Learned estimates of DFT results for materials that may not exist (not simulated directly).

Within ML-r2SCAN+rVV10, the Li_Na–Na_Li double antisite in NaLi2PaS4 (space group P2/m, No. 10) (charge: 0) is found to have an antisite pair formation energy (nearby sites) of 0.11 eV.
Within ML-r²SCAN, Ba and Ca on each other's sites in Ba5Ca2 (space group I4/mmm) (charge: 0) is found to have an antisite pair formation energy (nearby sites) of -0.06 eV.